Machine-learning estimates for real and hypothetical materials (not first-principles results).

[ML-r2SCAN meta-GGA] Al1 Ir3 Zn2 (space group P3̄m1): L* value = 71.1